Output of a DFT surrogate (not first-principles results)

When Na2Gd2Lu2MoO9 (space group P1) (at 300 K) is calculated with ML-r²SCAN, the lattice thermal conductivity without isotope scattering is 3.7 W/(m·K).
We ran ML-r²SCAN on Al1 Ba1 La1 O4 (space group P212121, No. 19) and found that its directionally averaged lattice thermal conductivity κl at 300 K for a monoisotopic composition (Peierls–Boltzmann equation, r2SCAN) is 2.20 W/(m·K).
We ran ML-r²SCAN on Ca2Hf7O16 (space group R-3) (at 300 K) and found that its lattice thermal conductivity without isotope scattering is 4.7 W/(m·K).
We ran ML-r2SCAN+rVV10 on Ag3 As6 Cu3 Se4 Te8 (space group P-1, No. 2) and found that its directionally averaged lattice thermal conductivity κl at 300 K for a monoisotopic composition (Peierls–Boltzmann equation, r2SCAN) is 0.50 W/(m·K).
We ran ML-r2SCAN+rVV10 on LaCuInSe3 (space group Cmcm) (at 300 K) and found that its lattice thermal conductivity without isotope scattering is 0.80 W/(m·K).
We ran ML-r²SCAN on Ba3 O9 Ti1 W1 Zn1 (space group P63mc, No. 186) and found that its directionally averaged lattice thermal conductivity κl at 300 K for a monoisotopic composition (Peierls–Boltzmann equation, r2SCAN) is 2.21 W/(m·K).
When Hf1 N2 Zn1 (space group I-42d, No. 122) (at 300 K) is calculated with ML-r²SCAN, the lattice thermal conductivity without isotope scattering is 23.5 W/(m·K).
When Al1 As1 In2 P2 (space group C2, No. 5) (at 300 K) is calculated with ML-r2SCAN+rVV10, the lattice thermal conductivity without isotope scattering is 22.3 W/(m·K).
We ran ML-r²SCAN on Cl1 Ge2 O8 Pr3 (space group C2/c, No. 15) (at 300 K) and found that its lattice thermal conductivity without isotope scattering is 1.72 W/(m·K).
We ran ML-r²SCAN on ferroelectric (NH4)2SO4 (at 300 K) and found that its lattice thermal conductivity without isotope scattering is 1.72 W/(m·K).
We ran ML-r²SCAN on As4 Mg4 Ra1 Rb2 (space group Cmcm, No. 63) (temperature: 300) and found that its directionally averaged lattice thermal conductivity κl at 300 K for a monoisotopic composition (Peierls–Boltzmann equation, r2SCAN) is 1.55 W/(m·K).
When ordered Rb0.5Na0.5FeSe2 (space group Cm, No. 8) (at 300 K) is calculated with ML-r2SCAN+rVV10, the lattice thermal conductivity without isotope scattering is 0.58 W/(m·K).